Surrogate-model predictions for possibly hypothetical materials (not calculations):

1. La2GaSn3 (space group Cm): ML-r²SCAN lightness in the CIE L*a*b* color space 78.1
2. BaPdAuBi₂ intermetallic (space group P2₁/m): ML-r2SCAN+rVV10 lightness in the CIE L*a*b* color space 72.7
3. Ta₂NiCu₅ intermetallic (space group Cmcm): ML-r2SCAN+rVV10 lightness in the CIE L*a*b* color space 79.4
4. Tm3Tl5 (space group Fm-3m): ML-r²SCAN lightness in the CIE L*a*b* color space 83.8
5. lithium ytterbium manganese boride LiYbMn₂B₈ (space group R3̄m): ML-r²SCAN lightness in the CIE L*a*b* color space 72.8
6. V4CoOs (space group Cmmm): ML-r²SCAN lightness in the CIE L*a*b* color space 82.0
7. Eu5Al3 (space group P63/mcm): ML-r2SCAN+rVV10 lightness in the CIE L*a*b* color space 75.8
8. zirconium tin selenide Zr₃SnSe (space group Cmcm): ML-r²SCAN lightness in the CIE L*a*b* color space 75.9